Approximate values: calculated results with some random noise added.

For diffusion of Pt-site Mg via Pt vacancies in fcc Pt (Fm3̄m, no. 225), the approximate r²SCAN activation energy of diffusion is 1.74 eV.
When the Nb₃B₄(001) [Immm]/AuSn₄(010) [Ccce] interface is treated with approximate r2SCAN+rVV10, the work of separation is 2.67 J/m².
The segregation energy at the deepest site for Na in Ru at 800 K, according to approximate r²SCAN, is -1.26 eV.
For a nearest-neighbor B_Be–v_O pair in α-BeO (remark: B_Be–v_O can rearrange into a lower defect), the binding energy (positive if they attract) (B_Be(+1) + v_O(0) → B_Be–v_O(+1)) expected from approximate r²SCAN is about 0.56 eV.
Going by approximate r²SCAN, the partition energy (inside Si0.75Ge0.25 less inside Si) for C in place of Ge or Si at the interface of Si0.75Ge0.25 on Si(001) (1.69×10¹⁴ per cm²) (remark: the alloy is an ordered stand-in) should be about 0.16 eV.
For Ge₂Sb₂Te₅(0001) [P3̄m1] covered by Cs₂O(0001) [R3̄m], the conduction offset (film less substrate) at the approximate r2SCAN+rVV10 with HSE06 band edges level of theory is about 2.17 eV.
If approximate r²SCAN is used for a crystalline Mo₃Rh/HfO₂ gate stack (remark: a learned potential made the glass), the resulting unrelaxed work of separation is about 2.8 J/m².
Approximate r²SCAN predicts the lowest energy found relative to the nearest pair (charge +2, 3.73 Å apart) for a nearest-neighbor C_Ga–S_N pair in wurtzite GaN to be 0.99 eV.
As for Hg0.5625Cd0.3125Mg0.125S0.375Se0.625/MgSe on InP(001), the electron barrier from the first layer into the second with approximate HSE06 + spin-orbit coupling comes out at about 2.04 eV.
Question: For Br as an interstitial at the interface of Ge on Si0.25Ge0.75(001) (0.79×10¹⁴ per cm²) (remark: the alloy is an ordered stand-in), what is the segregation energy (from the interior of Si0.25Ge0.75) in approximate r²SCAN? Answer: 0.0 eV.
The shift of the electron barrier for P for Si in the film (site 23, with 7 Ti and 2 Si as neighbours) at a contact of amorphous Ti0.50Si0.50 on Si, wide sample 7, according to approximate r2SCAN (Ansatz, on VASP's structure), is -0.11 eV.
Approximate HSE06 predicts the migration barrier (along [0 0 1]) for diffusion of interstitial Ag in β-Si₃N₄ (P6₃/m, no. 176, q = 0, unpaired electrons: 1) to be 0.30 eV.
